A fitted model's guesses for real and hypothetical materials (not first-principles results).

a hexagonal Zr(10-11) contact to cubic KBr(100) was studied in ML-r²SCAN+rVV10 with HSE06 band edges (remark: this method failed a lab check), where its φBn equals 0.79 eV.

Within ML-r²SCAN+rVV10 with HSE06 band edges, a cubic VH2(110) contact to monoclinic ScNbO4(11-1) (remark: this method failed a lab check) is found to have a φBn of 0.99 eV.

a face-centered cubic Al(111) contact to γ-Sr2GeSe4(010) was studied in ML-r²SCAN+rVV10 with HSE06 band edges (remark: this method failed a lab check), where its φBn equals 0.81 eV.

Within ML-r²SCAN+rVV10 with HSE06 band edges, a cubic TaN(100) contact to trigonal Ag2BaS2(0001) (remark: this method failed a lab check) is found to have a φBn of -0.08 eV.

Within ML-r²SCAN+rVV10 with HSE06 band edges, a face-centered cubic Au(100) contact to tetragonal KN3(001) (remark: this method failed a lab check) is found to have a φBn of 3.37 eV.

Within ML-r²SCAN+rVV10 with HSE06 band edges, a tetragonal MoO2(100) contact to tetragonal AlGaAs2(100) [zincblende (110)] (remark: this method failed a lab check) is found to have a φBn of 1.31 eV.

a face-centered cubic Pt(100) contact to SiO2(110) [I-42d] was studied in ML-r²SCAN+rVV10 with HSE06 band edges (remark: this method failed a lab check), where its φBn equals 4.07 eV.

Within ML-r²SCAN+rVV10 with HSE06 band edges, a WC-type ZrTe(10-10) contact to cubic SrTe(100) (remark: this method failed a lab check) is found to have a φBn of 1.90 eV.